Surrogate-model predictions

* monoclinic HfO2, B_Hf-Zr_Hf complex: ML-HSE06 (remark: shallow levels aren't counted) (+1/0) level measured from the valence band maximum 0.64 eV